Machine-learning estimates, not calculations

Pm-3m SrHg(110) on P21/c Pd7Se2(100) was studied in estimated r2SCAN+rVV10, where its interfacial work of separation equals 2.4 J m-2.
a film of Al (100) (Fm-3m) on CdZnTe2 (001) (P-4m2) [zincblende (100)] was studied in estimated r2SCAN+rVV10 (remark: this method failed a lab check: work of separation), where its interfacial work of separation equals 0.6 J m-2.